Estimates for ideal, clean interfaces

With surrogate r2SCAN+rVV10, we obtain for γ′-Cu3Al (100) grown on hexagonal BeO (10-10) (remark: this method failed a lab check: work of separation) a work of separation of 1.11 J/m².
Calculations on perovskite Ti3AlC (111) grown on fcc Pd (100) with surrogate r2SCAN+rVV10 yield a work of separation of 5.3 J/m².
With surrogate r2SCAN+rVV10, we obtain for rutile IrO2 (110) grown on rhombohedral NiCl2 (0001) (remark: this method failed a lab check: work of separation) a work of separation of 0.37 J/m².
Calculations on Li (110)/V-terminated V3Si (001) with surrogate r2SCAN+rVV10 (remark: this method has passed no lab check, and failed one on pairs that react) yield a work of separation of 1.97 J/m².
Calculations on orthorhombic YGe3 (010) grown on orthorhombic Sr2SnS4 (010) with surrogate r2SCAN+rVV10 (remark: this method failed a lab check: work of separation) yield a work of separation of 1.36 J/m².
With surrogate r2SCAN+rVV10, we obtain for tetragonal Mo5Si3 (100) grown on cubic V3Sn (100) a work of separation of 4.69 J/m².
Calculations on AlB2-type YSi2 (10-11) grown on tetragonal ZrSiSe (001) with surrogate r2SCAN+rVV10 yield a work of separation of 0.5 J/m².
Calculations on B2 TbMg (100) grown on cubic YH2 (111) with surrogate r2SCAN+rVV10 yield a work of separation of 1.69 J/m².
Calculations on NaTl-type LiGa (111) grown on wurtz-kesterite Ag2ZnSiS4 (010) with surrogate r2SCAN+rVV10 (remark: this method failed a lab check: work of separation) yield a work of separation of 0.75 J/m².
Calculations on V (110)/MoC (10−11) with surrogate r2SCAN+rVV10 (remark: this method has passed no lab check, and failed one on pairs that react) yield a work of separation of 5.15 J/m².
Calculations on cubic CoSi (100) grown on orthorhombic antiperovskite Sr3SiO (010) with surrogate r2SCAN+rVV10 (remark: this method failed a lab check: work of separation) yield a work of separation of 1.55 J/m².
With surrogate r2SCAN+rVV10, we obtain for rutile IrO2 (101) grown on cubic LaRh2 (111) a work of separation of 3.4 J/m².
Calculations on rhombohedral CaPtF6 (01-12) grown on trigonal GeO2 (10-10) with surrogate r2SCAN+rVV10 yield a work of separation of 1.56 J/m².
With surrogate r2SCAN+rVV10, we obtain for rhombohedral LaAlO3 (11-20) grown on cubic CdSe (110) a work of separation of 0.78 J/m².
Calculations on K (110)/MgF2 (100) with surrogate r2SCAN+rVV10 (remark: this method failed a lab check: a work of adhesion's change between two substrates) yield a work of separation of 0.39 J/m².
Calculations on defect chalcopyrite ZnAl2Te4 (100) grown on trigonal BaZnO2 (01-12) with surrogate r2SCAN+rVV10 yield a work of separation of 0.46 J/m².